Neural-network predictions for possibly hypothetical materials:

Calculations on La2Pd4AgGa3 in #115 with ML-DFT (r2SCAN) yield an elastic constant (C13) of 100 GPa.